These calculated values have been blurred a little, so none is exact.

For interstitial Ge (Ge(i)) diffusion in fluorite-type calcium fluoride (Fm-3m, #225, charge state 0), we find the approximate HSE06 hybrid DFT three-dimensional migration energy to be 0.8 eV.
In this work, the valence band offset Ev(Cu2HgSiTe4) − Ev(Ba2PbO4) for the Cu2HgSiTe4(001)/Ba2PbO4(001) heterojunction at the approximate r²SCAN+rVV10 with HSE06 band edges level is 2.4 eV.
At the approximate HSE06 hybrid DFT level, the (2+/+) level's depth below the conduction band minimum for interstitial O in alpha-Al2O3 (R-3c) (remark: the host may rearrange around O_i(+2)) is 7.8 eV.
If approximate r²SCAN+rVV10 with HSE06 band edges is used for P4/mmm Sr2Nb5O9(001) on F-43m CdS(100) (remark: this method failed a lab check: a barrier's change between two metals on one substrate), the resulting Schottky barrier height for holes is about 2.3 eV.
As for interstitial Sb (Sb(i)) diffusion in bixbyite scandium oxide (Ia-3, #206, charge state +1), the three-dimensional migration energy with approximate r2SCAN meta-GGA comes out at 2.93 eV.
The approximate HSE06 hybrid DFT (0/2-) level's depth below the conduction band minimum for a complex of a W-for-Hf substitution and a vacancy on the Zr sublattice in monoclinic HZO (HfZrO4) (Pc, #7, ordered arrangement of the alloy atoms) (remark: a level of W_Hf–v_Zr may be missing) is about 3.9 eV.
Entry for Cu migration by the vacancy mechanism in Pt (Fm-3m, fcc, on Pt's site, paired with a vacancy of Pt): approximate r2SCAN meta-GGA activation energy for diffusion = about 1.65 eV.
For the metastable (+/0) level relative to the valence band maximum of a complex of a B-for-Be substitution and interstitial H in alpha-beryllium oxide, approximate HSE06 hybrid DFT yields 3.83 eV.
Approximate HSE06 hybrid DFT predicts the interfacial segregation energy relative to bulk Si0.5Ge0.5 for Tl_Ge or Tl_Si at the Si0.5Ge0.5/Si(001) interface (1.69×10¹⁴/cm²) (remark: the alloy is an ordered stand-in) to be about 0.10 eV.
The table lists the approximate HSE06 hybrid DFT energy of segregation from the silicon interior to the interface for Pb substituting for Si at the interface between GaP and the Si(001) substrate (1.69×10¹⁴/cm²) as about 0.0 eV.
The approximate HSE06 hybrid DFT prediction for the energy of segregation from the germanium interior to the interface of substitutional B on Ge or Si sites at the Si0.5Ge0.5/Ge(001) interface (1.55×10¹⁴/cm²) (remark: the alloy is an ordered stand-in) is about -0.05 eV.
For the work of separation for α-cristobalite-type SiO2(001) covered by Sb(0001) (remark: this method failed a lab check: a work of adhesion's change between two substrates), the approximate r²SCAN+rVV10 value is 0.6 J m-2.
Entry for interstitial Ar (Ar(i)) diffusion in rutile titanium dioxide (P42/mnm, #136, charge state 0) (remark: In r2SCAN a form with the displaced host atom further from the guest, or the host further rearranged, lies up to 0.3 eV below the lowest compact form): approximate r2SCAN meta-GGA [0 0 1] migration barrier = 0.7 eV.
Approximate r2SCAN meta-GGA energy barrier for migration within the (0 0 1) plane for Ni migration by the interstitial mechanism in AlN (P63mc, wurtzite, charge 0): about 0.77 eV.
Using approximate r²SCAN+rVV10 with HSE06 band edges, we find that the valence band offset Ev(BN) − Ev(AlGaN2) for the c-BN(110)/AlGaN2(100) [wurtzite (11-20)] heterojunction is -0.17 eV.
